Values estimated by a neural network for real and hypothetical materials (not simulated directly):

With an ML model of the study of adsorption in HSE06+D4 (starting from r²SCAN's structures), we obtain for a (10-10)-oriented Si$_{5}$GeSb$_{3}$ surface (space group P6$_{3}$/mcm) an adsorption energy of H2O by HSE06+D4 of -0.60 eV.
With ML-RPBE, we obtain for the (110) surface of yttrium cobalt palladium carbide (Y$_{2}$CoPdC) (space group P4/mmm) an adsorption energy of O by RPBE of -2.04 eV.
Calculations on the (20-1) surface of La6As5Se (space group C2/m) with ML-RPBE yield an adsorption energy of OH by RPBE of -0.98 eV.
Calculations on the (10-1) surface of Ti2Zn3MoPt3 (space group C2/m) with ML-r2SCAN meta-GGA yield an adsorption energy of H by r2SCAN of -0.65 eV.
Calculations on the (011) surface of iron germanide (FeGe) (space group Pnma) with ML-RPBE yield an adsorption energy of CO by RPBE of -1.20 eV.
With ML-RPBE, we obtain for the (211) surface of Er4Sb3 (space group I-43d) an adsorption energy of CO by RPBE of -2.32 eV.
Calculations on the (01-15) surface of Sr$_{3}$Pd$_{8}$Au intermetallic (space group R-3m) with ML-RPBE yield an adsorption energy of CO by RPBE of -1.93 eV.
With ML-RPBE, we obtain for the (011) surface of LiHCO3 (space group P21/c) an adsorption energy of H by RPBE of 1.48 eV.
Calculations on the (100) surface of Li$_{3}$Pd$_{5}$ intermetallic (space group Cmmm) with ML-r2SCAN meta-GGA yield an adsorption energy of H by r2SCAN of -0.70 eV.
Calculations on a (1-20)-oriented Co$_{17}$Fe$_{6}$Al$_{3}$Sc$_{24}$Y$_{2}$ surface (space group P1) with ML-r2SCAN meta-GGA yield an adsorption energy of CO by r2SCAN of -2.97 eV.
With an ML model of the study of adsorption in HSE06+D4 (starting from r²SCAN+rVV10's structures), we obtain for the (10-14) surface of KGaO2 (space group R-3m) an adsorption energy of CO by HSE06+D4 of -0.64 eV.
With ML-RPBE, we obtain for the (301) surface of Ta2Fe2Ru3 (space group I4/mmm) an adsorption energy of O by RPBE of -1.55 eV.
With ML-RPBE, we obtain for the (0001) surface of cerium molybdenum oxide (Ce$_{6}$MoO$_{12}$) (space group R-3) an adsorption energy of N by RPBE of 0.55 eV.
With an ML model of the study of adsorption in HSE06 (starting from r²SCAN's structures), we obtain for the (105) surface of Rh2Zr3Zn2 (space group I4/mmm) an adsorption energy of H by HSE06 of -1.02 eV.
Calculations on the (010) surface of barium cerium sulfide (Ba$_{2}$CeS$_{4}$) (space group Pbam) with an ML model of the study of adsorption in HSE06 (starting from r²SCAN+rVV10's structures) yield an adsorption energy of O by HSE06 of 1.72 eV.
Calculations on the (201) surface of W$_{3}$Li$_{2}$ intermetallic (space group P4/mbm) with ML-RPBE yield an adsorption energy of H by RPBE of -0.80 eV.